Approximate values from a learned model for real and hypothetical materials (not first-principles results):

Formula, Space group, System, Theory, Remark, Result
hexagonal CsZnSb, #194, -, ML-r2SCAN+rVV10, without LO-TO splitting, top optical phonon 197 cm⁻¹
Dy2CoGe6, Amm2, -, ML-r²SCAN, 4f levels left out, estimated band gap 0.0 eV
tetragonal CaLa2Hf2N4O2, #107, -, ML-r²SCAN, -, shear modulus 83 GPa
amorphous Ta93Y7 oxide, -, -, ML-r2SCAN with HSE06's shift, a learned potential made the glass; this method failed a lab check, estimated Tauc gap 4.7 eV
tetragonal ZrTl2Al4, #139, -, ML-r²SCAN, -, bulk modulus 63 GPa
amorphous Hf0.75Nb0.25, -, -, ML-r²SCAN, a learned potential made the glass, formation energy 0.1 eV/atom
tetragonal Ga2SnTe(110) surface, #122, -, an ML model of the study of adsorption in HSE06+D4 (starting from r2SCAN's structures), -, adsorption energy of S by HSE06+D4 -0.6 eV
orthorhombic Zr3Au4N4, #71, -, ML-r²SCAN, -, shear modulus 53 GPa
tetragonal Rb2ZrClBr5, #107, -, ML-r2SCAN+rVV10, -, hole mass 1.4 m_e
rhombohedral ZrPtN2, #166, -, ML-PBEsol, -, resistivity at 300 K 23 μΩ cm
amorphous Zr0.52Al0.24Si0.19Hf0.05OxNy (N/(N+O) = 0.5), -, -, ML-r²SCAN, a learned potential made the glass, static dielectric constant 20
amorphous Te58Si16Ge15Ga11, -, -, an ML model of a learned potential, -, density 4.8 g/cm³
Ag5Al3, C2/m, -, ML-PBEsol, -, resistivity at 300 K 7 μΩ cm
"amorphous HfO2-TiO2-SrO (32 mol% TiO2 and 15 mol% SrO, balance HfO2)", -, -, ML-r2SCAN+rVV10, a learned potential made the glass, Young's modulus 118 GPa
tetragonal Li2GaBSe4, #82, "In_Ga, at the chemical potential limit most favorable to the defect", ML-r2SCAN with HSE06 band edges, further charges may be stable, formation energy with Fermi level in mid gap 0.1 eV
hexagonal KMn2(CO3)2F, #194, -, ML-HSE06, -, estimated band gap 4.8 eV
"SrxPb1−xTiO3 (x = 0.5)/PbZrxGe1−xO3 (x = 0.25) heterojunction, strained to Sr0.5Pb0.5HfO3 (001)", -, -, an ML model of a dielectric-dependent hybrid+SOC, this method failed a lab check, hole barrier from the first layer into the second 0.1 eV
amorphous Sn83Zn12Ga5 oxide, -, -, ML-r²SCAN, a learned potential made the glass, static dielectric constant 15
tetragonal CdSnSb2(110) surface, #122, -, an ML model of the study of adsorption in HSE06 (starting from r2SCAN's structures), -, adsorption energy of S by HSE06 0.1 eV
Ag2Au3Mn3, P4mm, (100) surface, ML-PBEsol, -, work function 4.4 eV
hexagonal Mg3Pd2AuIn3, #189, -, ML-r²SCAN, -, bulk modulus 84 GPa
monoclinic SiSe3, #11, -, ML-vdW-DF-cx, -, energy of formation -0.2 eV per atom
triclinic K3LaTa5As3O23, #2, -, "ML-r2SCAN, quasi-harmonic to first order", -, mean linear thermal expansion at 300 K by r2SCAN 7 10⁻⁶/K
rhombohedral ScInSe2, #160, -, ML-r2SCAN and r2SCAN+rVV10, -, electronic permittivity 11